A fitted model's guesses (not calculations).

- amorphous 83.7HfO₂·11Al₂O₃·5.2Sc₂O₃: ML-r2SCAN (remark: a learned potential made the glass) static dielectric constant 17
- interface between Ag (001) and BeAl₂O₄ (100): ML-r2SCAN+rVV10 with HSE06 band edges electron barrier 5.3 eV
- Ba₅Si₆ [Cmmm]: ML-r2SCAN plasma frequency 2.3 eV
- interface of SrSnO₃ with KTaO₃ on SrTiO₃(001): an ML model of a dielectric-dependent hybrid+SOC (remark: this method failed a lab check) hole barrier from the first layer into the second -0.4 eV